Machine-learning estimates, not calculations

Iron in place of one gallium atom paired with substitutional selenium on the nitrogen sublattice in α-GaN was studied in estimated HSE06 (remark: shallow levels aren't counted), where its transition level for +1/0 relative to the VBM equals 1.95 eV.